- tetragonal La3ZnWAu3 (I4/mmm, tetragonal): ML-DFT (r2SCAN) cohesive energy with SOC 4.39 eV per atom